Properties predicted by machine learning for materials that may not exist.

When H14C6S3O4 (space group P63mc) is calculated with ML-r2SCAN, the non-SOC r2SCAN band gap is 4.63 eV.